Machine-learning estimates, not calculations

With estimated r2SCAN+rVV10, we obtain for P63/mmc Mg (0001) grown on Imma BaAg2 (011) a work of separation of 1.08 J/m².
With estimated r2SCAN+rVV10, we obtain for Fd-3m ZrMo2 (100) grown on R-3m RbLaO2 (10-14) (remark: this method failed a lab check: work of separation) a work of separation of 1.46 J/m².
Calculations on Fm-3m Co2MnAl(110) on Fm-3m ZrC(100) with estimated r2SCAN+rVV10 yield a work of separation of 2.96 J/m².
With estimated r2SCAN+rVV10, we obtain for I41/a SrAu2O4 (112) grown on P-421m BaS3 (100) a work of separation of 1.32 J/m².